Machine-learning estimates, not calculations

* cubic Fe4N(110) deposited on hexagonal Sr(0001): ML-estimated r2SCAN+rVV10 W_sep 1.78 J/m^2
* cubic SrMg(111) deposited on orthorhombic Ni2Ge(001): ML-estimated r2SCAN+rVV10 W_sep 2.86 J/m^2
* P-3m1 CaZn2P2(0001) on P-3m1 Ge2As2Te5(0001): ML-estimated r2SCAN+rVV10 W_sep 0.53 J/m^2
* tetragonal Ba4As2O(110) deposited on hexagonal SrCuAs(11-20): ML-estimated r2SCAN+rVV10 W_sep 0.83 J/m^2